{"compound": "tetragonal PrOCl(001)/cubic PtP₂(100)", "method": "ML-r2SCAN+rVV10 with HSE06 band edges", "remark": "4f levels left out", "valence offset (film less substrate) [eV]": -1.91}
{"compound": "crystalline Mo₃NbC₄/a-ZrO₂ gate stack", "method": "ML-r²SCAN", "remark": "a learned potential made the glass", "unrelaxed work of separation [J/m²]": 1.45}
{"compound": "SnPd₃Se", "space_group": "Cc, no. 9", "method": "ML-r²SCAN", "estimated band gap [eV]": 0.00}
{"compound": "ZnAlAsSe", "space_group": "R3m, no. 160", "system": "point defect P_As", "method": "an ML model of the study of a defect (r2SCAN, against HSE06's band edges, with one trapped carrier's self-interaction removed)", "remark": "further charges may be stable", "defect's formation energy in mid-gap, under the growth that favours it [eV]": 0.14}
{"compound": "Mg₈Te₁₁S₆", "space_group": "C2, no. 5", "method": "ML-G0W0 with spin-orbit coupling", "estimated band gap [eV]": 1.45}
{"compound": "V₅Si₃ on a BAs(001) substrate", "method": "ML-r²SCAN", "interface energy [J/m²]": 1.72}
{"compound": "Cs2ZrI2Br4", "space_group": "I4/mmm", "method": "ML-r2SCAN+rVV10", "electron effective mass [electron masses]": 1.88}
{"compound": "amorphous SiO₂/HfO₂ gate stack with 75% Ca–25% Ta oxide dipole layer", "method": "ML-r²SCAN", "remark": "a learned potential made the glass; this method failed a lab check; the HfO2 is largely crystalline", "threshold shift [V]": -0.703}
{"compound": "Rh₃Ru/a-ZrO₂ gate stack", "method": "ML-r²SCAN", "remark": "a learned potential made the glass; this method failed a lab check", "effective work function [eV]": 4.67}
{"compound": "a-S₃Se₆₄Ti₃₃", "method": "ML-r2SCAN+rVV10", "remark": "a learned potential made the glass", "formation energy [eV/atom]": -1.10}
{"compound": "a-Si₀.₇₉La₀.₂₁OxNy (N/(N+O) = 0.24)", "method": "ML-r²SCAN", "remark": "a learned potential made the glass", "formation energy [eV/atom]": -2.58}
{"compound": "Ba₁₈Ti₅CrO₃₆", "space_group": "Cm, no. 8", "method": "ML-r2SCAN+rVV10", "estimated band gap [eV]": 1.10}